Surrogate-model predictions

estimated r2SCAN gives Hf_Si + V_Si complex in C54 TiSi2 a rate-limiting migration barrier of 1.65 eV.
ML-HSE06 gives the Br_O-Fe_i pair in wurtzite BeO a binding energy of the pair in charge state +1 of 0.45 eV.
surrogate HSE06 predicts that Nb_int in the +3 charge state in HfSiO4 [I41/amd] (zircon-type) has a long-range migration barrier of 0.79 eV.
ML-HSE06 predicts that a nearest-neighbor pair of tellurium at an oxygen site and cadmium on the scandium site in bixbyite Sc2O3 (remark: shallow levels aren't counted) has a ε(+5/+3) referenced to the valence band edge of 0.24 eV.
ML-predicted HSE06 gives interstitial N atoms with charge +1 in In2O3 (bixbyite) a migration barrier of 1.94 eV.
ML-HSE06 gives substitutional Cl on the O site and a single N interstitial on neighbouring sites in monoclinic ZrO2 [P21/c] (remark: shallow levels aren't counted) a +3/+2 level relative to the VBM of 1.76 eV.
ML-HSE06 predicts that substitutional P on the Si site immediately neighbouring interstitial K in 4H-SiC has a binding energy of the neutral pair of 0.26 eV.
estimated HSE06 predicts that C at a site normally held by O immediately neighbouring the Y_Zn substitutional defect in B4 ZnO (remark: shallow levels aren't counted) has a transition level above valence band (+4/+3) of 0.12 eV.